Surrogate-model predictions

| Compound | Symmetry | Case | Method | Remark | Result |
|---|---|---|---|---|---|
| wurtzite ZnO | - | P substituting for O and P occupying one O site on neighbouring sites | surrogate HSE06 | shallow levels aren't counted | thermodynamic 0/-1 level above the valence band 2.25 eV |
| β-Si3N4 | - | As at a Si site paired with a missing Si atom | ML-estimated HSE06 | shallow levels aren't counted | transition level above valence band (+1/0) 0.38 eV |
| monoclinic ZrO2 | - | P_Zr-S_O complex | ML-predicted HSE06 | shallow levels aren't counted | +5/+3 charge-state transition energy above the VBM 1.51 eV |
| hafnon, HfSiO4 | - | nearest-neighbour pair of a single F atom replacing O and the Nb-on-Hf substitution | ML-predicted HSE06 | shallow levels aren't counted | 0/-2 ionization level above the VBM 5.78 eV |
| zinc-blende InP | F-43m | complex of a Cl atom at an interstitial site and interstitial N | estimated HSE06 | shallow levels aren't counted | +1/0 level relative to the VBM 0.31 eV |
| rutile TiO2 | P42/mnm | Ga_Ti-Mn_Ti complex | estimated HSE06 | shallow levels aren't counted | +1/0 level relative to the VBM 0.48 eV |
| crystalline InGaZnO4, with Ga and Zn ordered in rows | - | substitutional Ti on the Zn sublattice paired with W replacing a Zn atom | ML-estimated HSE06 | shallow levels aren't counted | transition level for +5/+4 relative to the VBM 1.61 eV |
| α-quartz SiO2 | - | Be_Si-C_Si pair | estimated HSE06 | shallow levels aren't counted | transition level above valence band (-1/-2) 3.59 eV |
| beta-Ga2O3 | C2/m | lithium replacing a gallium atom paired with a tantalum atom occupying a gallium site | ML-estimated HSE06 | shallow levels aren't counted | +2/+1 thermodynamic level (from VBM) 0.58 eV |
| 4H-SiC | P63mc | single P atom replacing Si next to Bi at a site normally held by C | ML-predicted HSE06 | shallow levels aren't counted | +2/0 charge-state transition energy above the VBM 1.89 eV |
| hexagonal BN | - | Sb_B-Si_B complex | ML-HSE06 | shallow levels aren't counted | transition level above valence band (-1/-2) 5.52 eV |
| w-AlN | - | complex of an iron atom occupying an aluminum site and phosphorus on the nitrogen site | ML-estimated HSE06 | shallow levels aren't counted | ε(+3/+2) above the valence band maximum 0.32 eV |